These calculated values have been blurred a little, so none is exact

formula & system & functional & binding energy (positive if they attract) (between neutral defects) [eV] \\
\hline
baddeleyite-type HfO2 & Sn atom occupying a Hf site next to a vacant O site & approximate HSE06 & 2.32 \\